Compound; Symmetry; Functional; Plasma frequency [eV]
VCr3Au12; P4/mmm; ML-DFT-r2SCAN; 4.11